Surrogate-model predictions for known or invented materials

compound & symmetry & system & functional & remark & result \\
\hline
AlP/Ge heterojunction grown on GaAs(001) & - & - & ML-HSE06 with spin–orbit coupling & this method failed a lab check & valence-band offset (AlP minus Ge) -1.53 eV \\
ZrGa/3C-SiC(110) metal-semiconductor junction & - & - & ML-r2SCAN meta-GGA & - & interface energy E_int 1.99 J/m^2 \\
amorphous SiO2/HfO2 with an oxide layer of 75% Ag and 25% Sc & - & - & ML-r2SCAN meta-GGA & a learned potential made the glass; this method failed a lab check; the HfO2 is largely crystalline & threshold voltage shift -0.853 V \\
CaMg2P2 & P-3m1 & at 300 K & ML-r2SCAN meta-GGA & - & κ_lat without phonon-isotope scattering 8.2 W/m·K \\
Sc2Se3 & Fddd & W on Sc's site & ML-HSE06 hybrid DFT & further charges may be stable & (0/+1) defect level above the top of the valence band 1.00 eV \\
Ag2Ba2W3O12 & No. 1 & - & ML-r2SCAN meta-GGA & - & conduction-band effective mass 2.8 m_0 \\
Tm2Ag2W3SeO16 & No. 2 & - & ML-r²SCAN, quasi-harmonic to first order & - & mean linear thermal expansion coefficient at 300 K from r2SCAN 7.4 ppm/°C \\
YBi2Te4 & No. 166 & - & ML-r²SCAN+D4 & - & shear modulus G 10.6 GPa \\
AlN(10-10) deposited on SrTiO3(110) & - & - & ML-r²SCAN+rVV10 with HSE06 band edges & - & valence-band offset (AlN minus SrTiO3) 1.28 eV \\
PtGe(011)/BaSe(100) & - & - & ML-r²SCAN+rVV10 & this method failed a lab check & work of interfacial separation 0.72 J/m^2 \\
Hf3Ti2SnB8 & No. 187 & - & ML-DFT (PBEsol) & - & resistivity ρ at 300 K 9.7 μΩ·cm \\
MgSbF5 & P21/c & (100) surface, from the bulk band edges & ML-HSE06 hybrid DFT & - & valence band maximum below the vacuum level 7.96 eV \\
Pn-3m SiC2N4(111) on R-3c Al2O3(0001), fit 2 & - & - & ML-r²SCAN+rVV10 with HSE06 band edges & - & valence-band offset (SiC2N4 minus Al2O3) 0.49 eV \\
(20-1) TlFe2S3 surface & No. 11 & from the bulk band edges & ML-r2SCAN meta-GGA & - & valence band maximum below the vacuum level 5.47 eV \\
PdSi/InP(001) metal-semiconductor junction & - & - & ML-r2SCAN meta-GGA & - & interface energy E_int 0.69 J/m^2 \\
Li6Mg6AlInP8 & Cm & Pm on Mg's site & an ML model of the study of a defect (r²SCAN+rVV10, against HSE06's band edges) & further charges may be stable & formation energy of the defect with the Fermi level at mid-gap, under growth conditions that favour it 1.44 eV \\